Within ML-HSE06+SOC, In₀.₅₆₂₅Al₀.₄₃₇₅As/In₀.₅₆₂₅Al₀.₄₃₇₅P, coherently strained to (001)-oriented InP (remark: this method failed a lab check) is found to have a VBO (first layer − the second layer) of 0.30 eV.
In₀.₄₃₇₅Ga₀.₅₆₂₅As/AlAs₀.₆₈₇₅Sb₀.₃₁₂₅, coherently strained to (001)-oriented GaP was studied in ML-HSE06+SOC (remark: this method failed a lab check), where its VBO (first layer − the second layer) equals 0.11 eV.
Within ML-HSE06+SOC, In₀.₉₃₇₅Ga₀.₀₆₂₅As₀.₀₆₂₅P₀.₉₃₇₅/In₀.₉₃₇₅Al₀.₀₆₂₅As₀.₆₈₇₅P₀.₃₁₂₅, coherently strained to (001)-oriented In₀.₃₇₅Al₀.₆₂₅As (remark: this method failed a lab check) is found to have a VBO (first layer − the second layer) of -0.36 eV.
Within ML-HSE06+SOC, Hg₀.₅₆₂₅Cd₀.₄₃₇₅S/In₀.₆₂₅Ga₀.₃₇₅P, coherently strained to (001)-oriented GaP (remark: this method failed a lab check) is found to have a VBO (first layer − the second layer) of -0.39 eV.
Within ML-HSE06+SOC, In₀.₁₈₇₅Ga₀.₈₁₂₅Sb/In₀.₈₁₂₅Ga₀.₁₈₇₅As₀.₁₈₇₅P₀.₈₁₂₅, coherently strained to (110)-oriented GaSb (remark: this method failed a lab check) is found to have a VBO (first layer − the second layer) of 0.80 eV.
Within ML-HSE06+SOC, In₀.₃₇₅Al₀.₅Ga₀.₁₂₅Sb/In₀.₇₅Al₀.₂₅As, coherently strained to (110)-oriented GaAs (remark: this method failed a lab check) is found to have a VBO (first layer − the second layer) of 0.94 eV.
Within ML-HSE06+SOC, In₀.₁₂₅Al₀.₁₈₇₅Ga₀.₆₈₇₅As/GaAs₀.₈₁₂₅P₀.₁₈₇₅, coherently strained to (001)-oriented GaAs₀.₈₁₂₅Sb₀.₁₈₇₅ (remark: this method failed a lab check) is found to have a VBO (first layer − the second layer) of -0.11 eV.
Zn0.3125Mg0.6875S0.0625Se0.9375/Al0.5625Ga0.4375Sb on AlSb(001) was studied in ML-HSE06+SOC (remark: this method failed a lab check), where its VBO (first layer − the second layer) equals -1.75 eV.